Machine-learning estimates, not calculations

According to estimated r²SCAN, vacancy-assisted diffusion of substitutional S on O sites in garnet YAG in Ia-3d (+2 charge state) has a migration barrier of 1.9 eV.
At the ML-estimated r²SCAN level, interstitial Ca diffusion in ordered crystalline IGZO in P2/m (+2 charge state) shows a migration barrier of 1.1 eV.
At the ML-estimated r²SCAN level, vacancy-assisted diffusion of substitutional N on O sites in rutile germanium dioxide in P4_2/mnm (-1 charge state) shows a migration barrier of 3.63 eV.
According to ML-estimated HSE06, interstitial In diffusion in rhombohedral lithium tantalate in R3c (+3 charge state) has a migration barrier of 2.11 eV.
According to ML-estimated r²SCAN, interstitial C diffusion in polar orthorhombic hafnium oxide in Pca2_1 (neutral) has a migration barrier of 1.34 eV.
At the surrogate HSE06 level, interstitial vanadium diffusion in bulk 2H-molybdenum disulfide in P6_3/mmc (+2 charge state) shows a migration barrier of 1.39 eV.
According to ML-predicted r²SCAN, interstitial He diffusion in orthorhombic disilicon dinitride oxide in Cmc2_1 (-2 charge state) has a migration barrier of 0.87 eV.
According to ML-predicted r²SCAN, Al migration by the interstitial mechanism in Cu2O in Pn-3m (cuprite, charge +3) has a migration barrier of 0.77 eV.